Machine-learning estimates, not calculations

| Crystal | Space group | System | Theory | Remark | Result |
|---|---|---|---|---|---|
| zinc blende Si0.5Ge0.5 | - | defect pair of a Br dopant on a Ge site and a Sb dopant on a Si site, ordered alloy | estimated HSE06 | shallow levels aren't counted | trap level Et − Ev (0/−) 1.09 eV |
| ordered Hf0.5Zr0.5O2 | #7 | defect pair of a Br dopant on an O site and a P dopant on a Zr site, ordered alloy | surrogate HSE06 | shallow levels aren't counted | trap level Et − Ev (2−/3−) 5.23 eV |
| beta-gallium oxide | - | defect pair of an Y dopant on a Ga site and Co at an interstitial site | ML-HSE06 | shallow levels aren't counted | trap level Et − Ev (2+/+) 2.47 eV |
| diamond (carbon) | - | defect pair of a monovacancy and vanadium at an interstitial site | ML-predicted HSE06 | shallow levels aren't counted | trap level Et − Ev (+/0) 2.01 eV |
| monoclinic HfO2 | P21/c | As on Hf's site next to interstitial N | estimated HSE06 | shallow levels aren't counted | trap level Et − Ev (4−/6−) 5.48 eV |
| 2H-tungsten disulfide | #194 | defect pair of a Si dopant on a W site and a Zr dopant on a W site | surrogate HSE06 | shallow levels aren't counted | trap level Et − Ev (0/−) 0.07 eV |
| monoclinic ZrO2 | P21/c | Ta on Zr's site next to interstitial N | ML-estimated HSE06 | shallow levels aren't counted | trap level Et − Ev (3+/2+) 1.8 eV |
| quartz (silica) | #154 | defect pair of a Lu dopant on a Si site and C at an interstitial site | surrogate HSE06 | shallow levels aren't counted | trap level Et − Ev (+/0) 3.5 eV |
| B4 zinc oxide | - | defect pair of a Mn dopant on a Zn site and N at an interstitial site | ML-predicted HSE06 | shallow levels aren't counted | trap level Et − Ev (0/−) 2.21 eV |
| bromellite (beryllium oxide) | - | defect pair of a Lu dopant on a Be site and Cu at an interstitial site | ML-HSE06 | shallow levels aren't counted | trap level Et − Ev (2−/3−) 9.47 eV |
| zinc blende indium phosphide | #216 | defect pair of a Cl dopant on a P site and C at an interstitial site | estimated HSE06 | shallow levels aren't counted | trap level Et − Ev (+/0) 0.86 eV |
| rhombohedral lanthanum aluminate | - | defect pair of a La monovacancy and Ni at an interstitial site | estimated HSE06 | shallow levels aren't counted | trap level Et − Ev (+/0) 1.22 eV |
| rutile germanium dioxide | - | defect pair of a C dopant on a Ge site and a Ta dopant on a Ge site | estimated HSE06 | shallow levels aren't counted | trap level Et − Ev (+/0) 3.66 eV |
| 4H-SiC | P63mc | Be on Si's site next to K on C's site | ML-estimated HSE06 | shallow levels aren't counted | trap level Et − Ev (2+/+) 0.46 eV |
| wurtzite gallium nitride | #186 | defect pair of a C dopant on a Ga site and an Y dopant on a Ga site | estimated HSE06 | shallow levels aren't counted | trap level Et − Ev (+/0) 3.04 eV |
| hexagonal lanthanum oxide | #164 | defect pair of a Si dopant on a La site and a Zn dopant on a La site | ML-HSE06 | shallow levels aren't counted | trap level Et − Ev (2+/+) 0.79 eV |
| boron nitride | #216 | defect pair of a Ge dopant on a B site and an In dopant on a B site | ML-estimated HSE06 | shallow levels aren't counted | trap level Et − Ev (+/−) 5.17 eV |
| cubic gallium arsenide | - | defect pair of a Cl dopant on an As site and a S dopant on an As site | estimated HSE06 | shallow levels aren't counted | trap level Et − Ev (3+/+) 0.61 eV |
| Si2N2O | Cmc21 | Te on O's site next to a vacancy of N | surrogate HSE06 | shallow levels aren't counted | trap level Et − Ev (−/2−) 6.12 eV |
| sapphire (alumina) | - | defect pair of an O monovacancy and Mn at an interstitial site | surrogate HSE06 | shallow levels aren't counted | trap level Et − Ev (5+/4+) 0.82 eV |
| cubic scandium oxide | #206 | defect pair of a F dopant on an O site and vanadium at an interstitial site | ML-estimated HSE06 | shallow levels aren't counted | trap level Et − Ev (2+/+) 4.25 eV |
| IGZO | #10 | defect pair of a Mn dopant on an In site and a Na dopant on an In site, ordered alloy | ML-HSE06 | shallow levels aren't counted | trap level Et − Ev (+/0) 0.33 eV |
| bixbyite In2O3 | Ia-3 | As on In's site next to Fe on In's site | surrogate HSE06 | shallow levels aren't counted | trap level Et − Ev (3+/2+) 0.08 eV |
| germanium-I | - | defect pair of O at a substitutional site and N at an interstitial site | ML-predicted HSE06 | shallow levels aren't counted | trap level Et − Ev (+/0) 0.43 eV |
| β-silicon nitride | - | defect pair of a C dopant on a N site and a Sn dopant on a Si site | ML-estimated HSE06 | shallow levels aren't counted | trap level Et − Ev (0/−) 2.06 eV |
| wurtzite AlN | P63mc | B on Al's site next to Mn on Al's site | estimated HSE06 | shallow levels aren't counted | trap level Et − Ev (0/−) 2.35 eV |
| diamond cubic Si | Fd-3m | interstitial Be next to interstitial Cu | ML-predicted HSE06 | shallow levels aren't counted | trap level Et − Ev (+/0) 0.99 eV |
| zircon (ZrSiO4) | - | defect pair of a Hf dopant on a Zr site and a N dopant on an O site | ML-predicted HSE06 | shallow levels aren't counted | trap level Et − Ev (0/−) 2.44 eV |
| cubic yttrium oxide | #206 | defect pair of a Be dopant on an Y site and a Sb dopant on an Y site | ML-predicted HSE06 | shallow levels aren't counted | trap level Et − Ev (−/3−) 4.94 eV |
| tetragonal strontium titanate | - | defect pair of a Ga dopant on a Ti site and Na at an interstitial site | ML-estimated HSE06 | shallow levels aren't counted | trap level Et − Ev (+/0) 0.42 eV |
| magnesium oxide | #225 | defect pair of an As dopant on a Mg site and a Cu dopant on a Mg site | ML-predicted HSE06 | shallow levels aren't counted | trap level Et − Ev (0/2−) 5.16 eV |